Surrogate-model predictions

alpha-Al2O3 (R-3c), As_Al-Si_Al complex by estimated HSE06 → complex binding energy for total charge +3 -0.8 eV
c-Si, Al_Si substitution next to Zn at a Si site by ML-HSE06 → binding energy for all-neutral constituents 1.17 eV